Values estimated by a neural network for materials that may not exist:

| Crystal | Space group | Case | Theory | Remark | Result |
|---|---|---|---|---|---|
| zinc orthogermanate | I-42d, No. 122 | - | ML-r²SCAN+U | without LO-TO splitting | top zone-centre optical mode 779 1/cm |
| BeIn2S4 | I-4, No. 82 | (100) slab | ML-DFT-r2SCAN | - | E_vac − E_VBM 6.50 eV |
| Pd4Au2As | P1 | - | ML-DFT-r2SCAN | - | plasma energy ħω_p 3.73 eV |
| amorphous aluminum silicon oxynitride (Al0.72Si0.28O1.113N0.351) | - | - | an ML model of a learned potential | - | mass density ρ_m 2.86 g/cm^3 |